## AlCl4Li (P2_1/c, #14), (011) slab
ML-r2SCAN+rVV10 results
E_vac − E_VBM: 8.25 eV

## GaTe3Zr3 (P-3, #147)
ML-r2SCAN+rVV10 results
bulk modulus B: 64 GPa

## two-layer Sr3Si4O10(OH)2
ML-r2SCAN+rVV10 results
remark: this method failed a lab check
interfacial work of separation: 0.327 J/m^2

## AlPd2V (P2_1/m, #11), (100) slab
an ML model of the study of adsorption in HSE06 (starting from r2SCAN's structures) results
Ead of S using HSE06: -1.93 eV